# Output of a DFT surrogate for possibly hypothetical materials

Cs2NaInAs2 [Ibam] | ML-r²SCAN+rVV10 and r²SCAN | electron polaron mass: 0.216 m_e
F2 H5 N2 Tl1 [P21/c] | ML-r²SCAN+rVV10 and r²SCAN | electron polaron mass: 1.14 m_e